Q: What does ML-r2SCAN+rVV10 give for amorphous 56.8ZrO2·24.9TiO2·10.7Ga2O3·7.7Al2O3 (remark: a learned potential made the glass)?
A: The E is 133 GPa.

Task: estimate the ML-r2SCAN+rVV10 result for a-Ga10Ge21Sb30S39 (remark: a learned potential made the glass).
Answer: ΔE_f -0.20 eV/atom

Task: estimate the ML-r2SCAN+rVV10 result for 2L-MnSi4H2O4(H2O)2 (remark: this method failed a lab check).
Answer: interlayer separation energy 0.222 J/m2

Q: What does ML-HSE06 give for zirconium replacing hydrogen (ZrH) in C3H8ClNO4 (P21/c) (remark: further charges may be stable)?
A: The trap level E_t − E_v (0/+) is 4.13 eV.

Task: estimate the ML-r2SCAN with hybrid band edges result for 1L WSe2 with an a-Ti0.8La0.2O1.9 overlayer (remark: a learned potential made the glass; this method failed a lab check).
Answer: conduction-edge offset (Ti0.8La0.2O1.9 minus WSe2) 0.30 eV

Q: What does ML-r2SCAN give for InW/a-HfO2 (remark: a learned potential made the glass; this method failed a lab check)?
A: The effective gate work function φ_m,eff is 4.00 eV.

Task: estimate the ML-r2SCAN+rVV10 with HSE06 band edges result for the Cu3Au(111)–1L PtS2 interface (remark: this method failed a lab check).
Answer: Schottky barrier height for electrons 0.96 eV

Task: estimate the ML-r2SCAN result for CoGaAl2 (012) (Pnma).
Answer: work function φ 4.31 eV

Task: estimate the ML-HSE06 result for AlNbO4 (Pbcn).
Answer: ε_∞ 4.71

Q: What does ML-r2SCAN+rVV10 give for CsTlGa2Te3 (211) (P4/mbm)?
A: The ionization potential is 4.41 eV.

Task: estimate the ML-r2SCAN result for Ba2Pt3O8 (C2).
Answer: ΔE_f -1.46 eV/atom

Task: estimate the ML-r2SCAN with HSE06 band edges result for a film of Er on SiGe(001) (remark: this method failed a lab check; 4f levels left out).
Answer: Schottky barrier height for electrons 0.21 eV

Q: What does an ML model of a dielectric-dependent hybrid+SOC give for K0.5Na0.5TaO3/LaAl0.25Sc0.75O3, (001) orientation, at the in-plane lattice constant of LaInO3 (remark: this method failed a lab check)?
A: The valence band offset of K0.5Na0.5TaO3 with respect to LaAl0.25Sc0.75O3 is 0.07 eV.

Task: estimate the ML-r2SCAN result for a film of RhPb on AlGaN2(000-1).
Answer: interface energy E_int 2.07 J/m2

Q: What does ML-r2SCAN with HSE06's shift give for amorphous 43.7WO3·31.2ZrO2·12.5Ta2O5·12.5Ga2O3 (remark: a learned potential made the glass; this method failed a lab check)?
A: The estimated Tauc band gap is 4.26 eV.

Task: estimate the ML-r2SCAN result for Ag2Cu2ThS4 (101) (Pnnm).
Answer: ionization potential 5.02 eV